Machine-learning estimates, not calculations

estimated HSE06 run on θ-Al2O3, Be_i–Cl_O complex finished: complex binding energy (Cl_O^{•} + Be_i^{×} ⇌ (Cl_O-Be_i)^{•}, positive means attraction) = 0.43 eV
ML-predicted HSE06 run on zinc-blende SiGe, Sn_Ge–Fe_Si complex, chemically ordered alloy (remark: shallow levels aren't counted) finished: (0/+) defect level above the top of the valence band = 0.07 eV